According to ML-r2SCAN+U, Li3Fe(BO3)2 [P21/c] has a mean electron effective mass of 39 m_e.
According to ML-r2SCAN with HSE06's shift, amorphous Ta90Sc10 oxide (remark: a learned potential made the glass; this method failed a lab check) has a predicted Tauc gap of 4.69 eV.
According to ML-hybrid DFT (HSE06), tetragonal YBe2Si8S20 [P4_2/mnm, No. 136] has a predicted band gap of 0.43 eV.
According to ML-DFT (r2SCAN), a hafnium disilicide/germanium (110) stack has an interface energy of 0.82 J/m².
At the ML-r2SCAN with HSE06 band edges level, a N_O center in orthorhombic calcium niobium oxide (CaNb2O4) [Pbcm, No. 57] (in the growth that favours it most) (remark: further charges may be stable) shows a formation energy with Fermi level in mid gap of 0.11 eV.
According to ML-DFT (r2SCAN), Ta–Ni–Ti–P amorphous alloy (64 at.% Ta, 15 at.% Ni, 12 at.% Ti and 9 at.% P) (remark: a learned potential made the glass) has a formation energy of -0.14 eV/atom.
According to ML-DFT (r2SCAN), a neutral Cu vacancy in Cu2CdGeTeS3 [Cm] (Cu-rich) has a formation energy of 0.31 eV.
At the ML-hybrid DFT (HSE06) level, YBi3Ge3Se9S3 [R3c] shows a predicted band gap of 1.99 eV.
According to ML-DFT (r2SCAN), Ba–Co amorphous alloy (55 at.% Ba and 45 at.% Co) (remark: a learned potential made the glass) has a density of 5.01 g/cm³.
At the ML-r2SCAN, from the Fermi surface level, tetragonal intermetallic Ta4Ru3 [I4/mmm, No. 139] shows a mean plasma frequency of 4.27 eV.
According to ML-GW (G₀W₀@r2SCAN), rhombohedral Ba2Ni(BO3)2 [R-3m, No. 166] has a predicted band gap of 5.43 eV.
According to ML-r2SCAN+rVV10, cubic Pb7SiTe8 [Fm-3m, No. 225] (remark: without LO-TO splitting) has a highest zone-center phonon frequency of 159 cm-1.
According to ML-hybrid DFT (HSE06), tetragonal silver rhodium fluoride (AgRhF4) [I4_1/a, No. 88] has a predicted band gap of 3.22 eV.
According to ML-DFT (r2SCAN), amorphous Fe65Si26B9 (remark: a learned potential made the glass) has a density of 6.61 g/cm³.
At the ML-DFT (r2SCAN) level, hexagonal titanium silver carbide (Ti2AgC) [P6_3/mmc, No. 194] shows a phonon-limited resistivity at 300 K of 31.3 μΩ cm.
According to ML-hybrid DFT (HSE06), tetragonal radium niobium vanadium oxide (Ra2NbVO6) [I4/mmm, No. 139] has an electronic permittivity of 5.11.